Surrogate-model predictions

Task: estimate the ML-r2SCAN+rVV10 result for the TiSi(210)/Fe2O3(10-11) interface (remark: this method failed a lab check: work of separation).
Answer: interface separation energy 2.28 J/m^2

Q: What does ML-r2SCAN+rVV10 give for Pm-3m Sr3SnO(100) on I4/mcm Ni2B(211)?
A: The interface separation energy is 2.24 J/m^2.

Q: What does ML-r2SCAN+rVV10 give for the IrSi(010)/Cr2AlC(0001) interface?
A: The interface separation energy is 4.48 J/m^2.

Q: What does ML-r2SCAN+rVV10 give for the YScO3(100)/GdTaO4(001) interface?
A: The interface separation energy is 1.97 J/m^2.